formula, space group, system, functional, remark, result
rhombohedral Ga2O3 (01-12)/cubic BaO (100), -, -, ML-r2SCAN+rVV10 with HSE06 band edges, -, VBO (Ga2O3 − BaO) -1.13 eV
Ba3GeBi4O11, C222, -, ML-DFT-r2SCAN, -, hole effective mass 1.49 mₑ
Na2LiV6O12, R-3m, -, ML-r2SCAN+U, -, predicted E_gap 0.03 eV
Sn27.9Ga4.8In1.7O65.6 glass, -, -, ML-DFT-r2SCAN, a learned potential made the glass, zero-frequency dielectric constant 14.4
Sc4Al2Te3O18, C2, (100) surface, ML-DFT-r2SCAN, -, surface energy σ 1.28 J m-2
face-centered cubic metallic silver, -, isolated Ru solute atom, ML-DFT-r2SCAN, -, solution enthalpy referenced to the pure solute element 2.03 eV
Mg2GeO4, Fddd, "O migration by the vacancy mechanism, charge: -2, path: the easiest", ML-HSE06 on a learned potential's paths, -, diffusion energy barrier 0.74 eV
Ti3InB, Pm-3m, -, ML-DFT-r2SCAN, -, plasma frequency 1.84 eV
RaGdCuS3, Cmcm, -, ML-DFT-r2SCAN, -, static relative permittivity 14.9
sodium metagallate, Fd-3m, -, ML-r2SCANh, without LO-TO splitting, ω_max(Γ) 654 1/cm
monolayer PbI2 on W(111), -, -, ML-r2SCAN+rVV10 with HSE06 band edges, this method failed a lab check, n-type Schottky barrier -0.32 eV
BaYb6Mg2AlPd9, P-6, "Al–Pd antisite pair, charge: 0", ML-DFT-r2SCAN, -, total energy change on exchanging the positions of two nearby atoms 0.83 eV